Cs2ScB3WS10 (Pnma) by ML-r2SCAN and r2SCAN+rVV10 → static ε_r 8.0
monoclinic TlZrS2Cl (P2_1/m) by ML-r2SCAN and r2SCAN+rVV10 → static ε_r 24.1
Li8Te3S (I4/mmm) by ML-r2SCAN and r2SCAN+rVV10 → static ε_r 9.6
BiBO2S (Cmc21) by ML-r2SCAN → static ε_r 24.4
HgGa2Se3 (P21/m) by ML-r2SCAN → static ε_r 10.3
Gd2Ni2O5 (R32) by ML-r2SCAN+U and HSE06 → static ε_r 18.2
CsNaThCl6 (P-31c) by ML-r2SCAN and r2SCAN+rVV10 → static ε_r 5.54
Sm3MnInS7 (P63) by ML-r2SCAN and HSE06 → static ε_r 16.9
monoclinic K3AlO3 (P2_1/c) by ML-r2SCAN → static ε_r 8.2
triclinic Cd2SiS2O (P1) by ML-r2SCAN and r2SCAN+rVV10 → static ε_r 11.8
rhombohedral cesium metaborate (R-3c) by ML-r2SCAN → static ε_r 6.51
cubic K2Sn2O3 by ML-r2SCAN → static ε_r 9.1